# Output of a DFT surrogate for known or invented materials (not calculations)

NiAl<sub>3</sub>(110) in #139 | ML-DFT (r2SCAN) | γ<sub>surf</sub>: 1.16 J/m^2
Co in #194, dilute Au impurity | ML-DFT (r2SCAN) | solution enthalpy referenced to the pure solute element: 1.13 eV
CaZnFeRh(010) in #44 | ML-RPBE | adsorption energy of atomic carbon at the GGA-RPBE level: 2.39 eV
Cd<sub>2</sub>AsPaO<sub>6</sub> in #2 | ML-r2SCAN+U | valence-band hole effective mass: 2.18 m0
Cu2ZnSiSe2S2 in C2, Ru on Zn's site | ML-r2SCAN with HSE06 band edges (remark: further charges may be stable) | acceptor level (0/−) above E<sub>v</sub>: 1.42 eV
amorphous SiO<sub>2</sub>–HfO<sub>2</sub> dielectric stack incorporating a layer of Ge–Zr–O with cation fractions of 75% Ge and 25% Zr | ML-DFT (r2SCAN) (remark: a learned potential made the glass; this method failed a lab check; the HfO2 is largely crystalline) | ΔVt: -0.076 V
Cs<sub>2</sub>CoBr<sub>2</sub>F<sub>2</sub> in #25 | ML-hybrid DFT (HSE06) | estimated electronic band gap: 4.45 eV
BiMnO(PO<sub>4</sub>) in #14 | ML-hybrid DFT (HSE06) | high-frequency dielectric constant ε<sub>∞</sub>: 3.59